## Y<sub>2</sub>Si<sub>2</sub>O<sub>7</sub>(110) contacted by VB<sub>2</sub>(10-12)
ML-r2SCAN+rVV10 with HSE06 band edges results
remark: this method failed a lab check
electron barrier height: 1.96 eV

## CoMgO<sub>2</sub> in P4/m, Co vacancy migration, ion charge: 2, path: the easiest
ML-HSE06 on a learned potential's paths results
migration barrier E<sub>m</sub>: 1.31 eV

## junction between MgS<sub>0.9375</sub>Te<sub>0.0625</sub> and In<sub>0.25</sub>Al<sub>0.75</sub>As<sub>0.125</sub>P<sub>0.875</sub> on GaAs(001)
ML-HSE06+SOC results
remark: this method failed a lab check
valence-band offset (MgS<sub>0.9375</sub>Te<sub>0.0625</sub> minus In<sub>0.25</sub>Al<sub>0.75</sub>As<sub>0.125</sub>P<sub>0.875</sub>): -1.12 eV

## O<sub>4</sub>ZnZr in P2/c, at 300 K
ML-r²SCAN results
lattice thermal conductivity κ<sub>l</sub> in the absence of isotopic disorder: 4.5 W/m-K

## amorphous Sb68Mg24Ti8 oxide
ML-r²SCAN results
remark: a learned potential made the glass
per-atom formation energy: -2.15 eV atom⁻¹

## K2MgS2 in C2/m
ML-r2SCAN+rVV10 results
hole mass: 3.4 m_0

## Mn2PaO6 in P21/m
ML-r²SCAN results
shear elastic modulus: 74 GPa

## PbZr0.25Ti0.75O3/LaSc0.5In0.5O3 on K0.5Ag0.5Ta0.25Nb0.75O3(001)
an ML model of a dielectric-dependent hybrid+SOC results
remark: this method failed a lab check
valence-band offset (PbZr<sub>0.25</sub>Ti<sub>0.75</sub>O<sub>3</sub> minus LaSc<sub>0.5</sub>In<sub>0.5</sub>O<sub>3</sub>): 0.98 eV

## BiNiSc in F-43m, N replacing Bi (N<sub>Bi</sub>)
ML-HSE results
remark: further charges may be stable
ε(0/−) − E<sub>v</sub>: 0.08 eV

## Ni(001) on Sc2Si2O7(111) (thortveitite structure)
ML-r2SCAN+rVV10 with HSE06 band edges results
electron barrier height: 2.20 eV

## O<sub>4</sub>Sn<sub>3</sub> in P2<sub>1</sub>/c, O vacancy migration, ion charge: -2, path: the easiest
ML-r2SCAN+rVV10 on a learned potential's paths results
migration barrier E<sub>m</sub>: 0.79 eV

## Na<sub>2</sub>S<sub>3</sub>Zr in C2
ML-HSE results
estimated energy band gap: 2.66 eV